Surrogate-model predictions

With ML-estimated r2SCAN+rVV10, we obtain for P63/mmc Ti2AlC(0001) on Pnma Ni3B(011) an interfacial work of separation of 5.1 J/m2.
With ML-estimated r2SCAN+rVV10, we obtain for Al(111) on Ni3Si(111) an interfacial work of separation of 3.5 J/m2.